Estimated by a model fitted to DFT

1. 4H-SiC (space group P63mc), one Fe atom in place of a host Si atom paired with O at a site normally held by C at nearest-neighbour distance: estimated HSE06 binding energy evaluated at the valence band's top 0.58 eV
2. monoclinic HfO2 (space group P21/c), Ba-on-Hf substitution in the first coordination shell of Ni at an interstitial site: ML-predicted HSE06 binding energy at E_F = mid-gap 0.92 eV